At the ML model of a dielectric-dependent hybrid+SOC level, the β-(Al0.75In0.25)2O3/β-(Al0.75Ga0.25)2O3 interface, coherently strained to (−201)-oriented β-In0.25Ga1.75O3 (remark: this method failed a lab check) shows a conduction-band edge of β-Al1.5Ga0.5O3 above that of β-Al1.5In0.5O3 of 0.10 eV. According to ML-r2SCAN, the a-SiO2/a-HfO2 interface with U–Te oxide interlayer (cation ratio 75:25) (remark: a learned potential made the glass; this method failed a lab check; the HfO2 is largely crystalline) has a threshold voltage shift of -0.391 V. According to ML-PBEsol+U, CaMnSi2O6 (C2/c) has a total (electronic + ionic) dielectric constant of 9.4. According to ML-r2SCAN with HSE06 band edges, a PtSn contact on GaP(110) (remark: this method failed a lab check) has an n-type Schottky barrier height of 1.40 eV. According to ML-HSE06, the (2 1 0) surface of RbTaAs2O8 (Pnma) (from the bulk band edges) has a VBM depth below vacuum of 9.32 eV. According to ML-r2SCAN+rVV10, the orthorhombic Ag2GeO3(011)/orthorhombic MgSiN2(100) interface (remark: this method failed a lab check) has an ideal work of separation of 2.46 J m-2. At the ML-r2SCAN level, AlSnF7 (Cmcm) shows a bulk modulus B0 of 59 GPa. At the ML-HSE06 level, As substituting for Se in hafnium triselenide (P21/m) (remark: further charges may be stable) shows an acceptor ionization energy (-1/0) of 0.52 eV.